1. rhombohedral Mg₄TaVPt₂O₁₃ (R3): ML-r2SCAN B0 177 GPa
2. tetragonal Hf₂Zr₈AgSb₅ (hafnium zirconium silver antimonide) (I422): ML-PBEsol B0 125 GPa